Calculated results with some random noise added

Q: What does approximate HSE06 give for a H interstitial beside substitutional Mg on the Hf sublattice in polar orthorhombic HfO2 (remark: the host may rearrange around Mg_Hf–H_i(+1))?
A: The ε(+1/-1) referenced to the valence band edge is 1.26 eV.